Machine-learning estimates for possibly hypothetical materials (not first-principles results).

Ti₂Ni₁₀Pt₃ (P4₂/mnm) was studied in ML-DFT (r2SCAN), where its unscreened plasma frequency equals 3.07 eV. Ti3ZnN (R-3c) was studied in ML-r2SCAN+rVV10, where its unscreened plasma frequency equals 2.64 eV. Within ML-DFT (r2SCAN), Hf₁₄Sc₂Re₈Ir₇Pt (P4/mmm) is found to have an unscreened plasma frequency of 3.66 eV. Within ML-r2SCAN+rVV10, Sr2RhSbC (P4/mmm) is found to have an unscreened plasma frequency of 4.57 eV. Hf₆Ti₃Pd₅Rh₄ (Pnma) was studied in ML-DFT (r2SCAN), where its unscreened plasma frequency equals 2.05 eV. Within ML-DFT (r2SCAN), SrGaSn2 (C2/c) is found to have an unscreened plasma frequency of 3.57 eV. Within ML-r2SCAN+rVV10, LaRhIn (P6₃/mmc) is found to have an unscreened plasma frequency of 4.19 eV. Zn₈Cd₅Au₅ (Amm2) was studied in ML-DFT (r2SCAN), where its unscreened plasma frequency equals 6.40 eV.